Crystal; Space group; System; Theory; Remark; Result
carbon (C); Fd3̄m; N substitutional (NC); ML-DD-RSH-CAM; further charges may be stable; transition level above valence band (+1/0) 3.77 eV
InₓGa₁₋ₓAs (x = 0.625)/In₀.₅₆₂₅Ga₀.₄₃₇₅As₀.₈₇₅Sb₀.₁₂₅ heterojunction, (001) orientation, at the in-plane lattice constant of InP; -; -; ML-HSE06 + SOC; this method failed a lab check; hole barrier from the first layer into the second -0.16 eV
Ga₂In₄Rb₉P₉; Imm2; -; ML-r2SCAN; -; bulk modulus 26.0 GPa
Ga₁₄Ca₁₁O₃₂; C2; Ga interstitial (Gaᵢ), optimal growth conditions for forming the defect; ML-r2SCAN with HSE06 band edges; further charges may be stable; formation energy with Fermi level in mid gap -0.09 eV
ZnS₁₋ₓSeₓ (x = 0.5625)/Si heterojunction, (001) orientation, at the in-plane lattice constant of ZnS₀.₄₃₇₅Se₀.₅₆₂₅; -; -; ML-HSE06 + SOC; this method failed a lab check; hole barrier from the first layer into the second -0.95 eV
Mn17S18; R-3m; -; ML-HSE06; -; predicted band gap 0.00 eV
CoAl(110) on La2SiO5(100) (X1 oxyorthosilicate structure); -; -; ML-r2SCAN+rVV10; this method failed a lab check; work of separation 1.06 J/m²
Al host with Mn solute at T = 750 K; -; -; ML-r2SCAN; -; free energy of segregation to grain boundaries -0.09 eV
(YF3)(PF3); P1; -; ML-HSE06; -; predicted band gap 6.42 eV
BiV₄TiO₁₃; P1̄; -; ML-r2SCAN+U+rVV10; -; predicted band gap 0.61 eV
KEuZr4Cu2Te10; P-6; -; ML-r2SCAN+rVV10; -; plasma frequency 1.45 eV
InCr3Te3; P63/m; (11-20) surface, from the bulk band edges; ML-r2SCAN; -; ionization energy 4.64 eV